# A fitted model's guesses for real and hypothetical materials

ML-DFT-r2SCAN run on Ba₂P₂O₇ (C2/m, monoclinic) finished: hole effective mass = 2.99 m_0
ML-r2SCAN+rVV10 run on TaPNCl7 (P21/c) finished: hole effective mass = 12.5 m_0
ML-r2SCAN+rVV10 run on NaSrLiS₂ (P3m1, trigonal) finished: hole effective mass = 1.45 m_0
ML-DFT-r2SCAN run on ordered Sr₂I₀.₂₅Cl₀.₇₅N (Pm, monoclinic) finished: hole effective mass = 16.3 m_0
ML-DFT-r2SCAN run on ordered BaHf₀.₅Zr₁.₅BiBrO₆ (P2₁, monoclinic) finished: hole effective mass = 3.4 m_0
ML-r2SCAN+U run on Bi₃CrO₆ (Cmc2₁, orthorhombic) finished: hole effective mass = 5.2 m_0
ML-DFT-r2SCAN run on ZnBe₂O₃ (I4̄m2, tetragonal) finished: hole effective mass = 1.53 m_0
ML-r2SCAN+rVV10 run on C8H6I2FeN2 (C2/m) finished: hole effective mass = 13.2 m_0
ML-DFT-r2SCAN run on Na₂PbUO₆ (R3, rhombohedral) finished: hole effective mass = 3.17 m_0
ML-DFT-r2SCAN run on HgCrGa₄S₈ (P4̄, tetragonal) finished: hole effective mass = 8.8 m_0
ML-r2SCAN+rVV10 run on NH4Eu(SO4)2 (P21/c) finished: hole effective mass = 16.9 m_0
ML-DFT-r2SCAN run on double perovskite Sr₂MgUO₆ finished: hole effective mass = 3.4 m_0
ML-r2SCAN+rVV10 run on C16H22O2 (P-1) finished: hole effective mass = 7.3 m_0
ML-r2SCAN+rVV10 run on Ca₂MgSi₂O₇ (P4̄2₁m, tetragonal) finished: hole effective mass = 4.5 m_0
ML-r2SCAN+U run on Li6Mn2O5F3 (Cc) finished: hole effective mass = 11.4 m_0
ML-DFT-r2SCAN run on Ba₇MgZn₂P₄F₁₆ (P1̄, triclinic) finished: hole effective mass = 2.30 m_0
ML-r2SCAN+rVV10 run on Tl2YAuBr6 (Cc) finished: hole effective mass = 2.20 m_0
ML-r2SCAN+rVV10 run on MnFePo2 (Pccm) finished: hole effective mass = 1.14 m_0
ML-DFT-r2SCAN run on Sr₂Zn(PO₄)₂·2H₂O (P1̄, triclinic) finished: hole effective mass = 5.7 m_0
ML-DFT-r2SCAN run on CaY₂PdO₆ (P2₁/c, monoclinic) finished: hole effective mass = 2.79 m_0
ML-DFT-r2SCAN run on CrHf₇O₁₆ (P1, triclinic) finished: hole effective mass = 7.7 m_0
ML-r2SCAN+rVV10 run on CsNpSe₂ (P6₃/mmc, hexagonal) finished: hole effective mass = 0.93 m_0
an ML model of a calculation of effective masses (r2SCAN on HSE06's structure, without spin-orbit coupling) run on Li₂GeF₆ (P3̄m1, trigonal) finished: average hole effective mass = 8.3 m_0
ML-r2SCAN+rVV10 run on SF6 (P-3m1) finished: hole effective mass = 15.5 m_0
ML-DFT-r2SCAN run on KBePO₄ (I4̄, tetragonal) finished: hole effective mass = 5.7 m_0
ML-r2SCAN+rVV10 run on LaBiSnS₅ (Pnnm, orthorhombic) finished: hole effective mass = 1.05 m_0
ML-r2SCAN+rVV10 run on TbNbO₄ (P4̄m2, tetragonal) finished: hole effective mass = 2.53 m_0
ML-DFT-r2SCAN run on Zn₈(NH₂)₈ClF₇ (P1, triclinic) finished: hole effective mass = 5.2 m_0
ML-r2SCAN+U run on CaSc3NiCoO8 (Pm) finished: hole effective mass = 5.2 m_0
ML-DFT-r2SCAN run on Na₂Pb(SeO₄)₂·4H₂O (P2₁/c, monoclinic) finished: hole effective mass = 5.5 m_0
ML-r2SCAN+rVV10 run on (NH₄)₂TiCl₆ (Fm3̄m, cubic) finished: hole effective mass = 2.09 m_0
ML-r2SCAN+U run on Ca₃B₇O₁₃Cl (F4̄3c, cubic) finished: hole effective mass = 10.3 m_0